Machine-learning estimates, not calculations

polar orthorhombic HfO₂ (space group Pca2₁, #29), defect pair of a tellurium substitutional on oxygen and an yttrium substitutional on hafnium
functional: surrogate DFT-HSE06
remark: shallow levels aren't counted
(+/−) level relative to the valence band maximum: 2.17 eV

4H-SiC (space group P63mc), Mg on Si's site next to Sb on C's site
functional: estimated DFT-HSE06
remark: shallow levels aren't counted
(0/−) level relative to the valence band maximum: 1.53 eV

α-Al2O3 (space group R-3c), F on O's site next to Mn on Al's site
functional: ML-predicted DFT-HSE06
E_bind (energy released on pairing) for (F_O–Mn_Al)³⁺ from F_O⁺ + Mn_Al²⁺: -0.83 eV